Learned estimates of DFT results for known or invented materials (not simulated directly).

Calculations on Al1 Ga1 S4 Zn1 (I4̄) with ML-HSE06 yield a clamped-ion dielectric permittivity ε(∞) of 4.9.

Calculations on B1 La7 O48 Rh8 Se8 (Pca2₁) with ML-r²SCAN+U yield an estimated bandgap of 1.4 eV.

Calculations on amorphous strontium silicon aluminum oxide (Si/(Sr+Si+Al) = 0.42, Al/(Sr+Si+Al) = 0.13) with ML-r²SCAN (remark: a learned potential made the glass) yield an estimated band gap (tail states included) of 4.2 eV.

With ML-r²SCAN, we obtain for Co1 Ge3 Sc3 (C2/m) a G-modulus of 69 GPa.

With ML-r²SCAN+rVV10, we obtain for a pair of Y_O and O_Y antisite defects in O2 Se1 Y2 (R3̄m) (charge: 0) an E_f (close antisite pair) of 11.3 eV.

With ML-HSE06, we obtain for Ge1 O2 Zn1 (P2₁/c) a ΔH_f of -1.4 eV per atom.

With ML-r²SCAN, we obtain for ScTiInC (P63mc) an estimated bandgap of 0.0 eV.

With ML-r²SCAN, we obtain for a-Al₂O₃ with a crystalline Ni₃Ti overlayer (remark: a learned potential made the glass) an unrelaxed interfacial separation energy per unit area of 3.0 J m-2.

With ML-r²SCAN with HSE06 band edges, we obtain for a chromium-on-magnesium substitution in Mg1 O2 Zn1 (Pmc2₁) (remark: further charges may be stable) a (+1/0) level relative to the valence band maximum of 3.4 eV.

Calculations on Ag1 Ir4 Te4 Tl6 (P31m) with ML-HSE06 yield an estimated bandgap of 0.0 eV.

With ML-r²SCAN, we obtain for SrNa6F8 (I-42d) an incompressibility of 48 GPa.

With ML-r²SCAN with hybrid band edges, we obtain for amorphous La0.5Ti0.5O1.07N0.46 on monolayer WS2 (remark: a learned potential made the glass; this method failed a lab check) a conduction band offset (La₀.₅Ti₀.₅O₁.₀₇N₀.₄₆ minus WS₂) of 2.1 eV.

Calculations on H13 Hf9 O16 Ta10 (I4̄m2) with ML-r²SCAN yield a ΔH_f of -1.9 eV per atom.

Calculations on the HfSiS/1L phosphorene contact with ML-r²SCAN+rVV10 yield an unrelaxed separation energy per unit area of 0.3 J m-2.

With ML-HSE06 with spin–orbit coupling, we obtain for the ZnS/AlP₀.₂₅As₀.₇₅ heterojunction on a (001) GaAs substrate (remark: this method failed a lab check) a conduction band offset (AlAs₀.₇₅P₀.₂₅ relative to ZnS) of 0.0 eV.

With ML-r²SCAN+U, we obtain for Cu1 Lu6 Mg3 O18 Tl2 (R3) an estimated bandgap of 0.5 eV.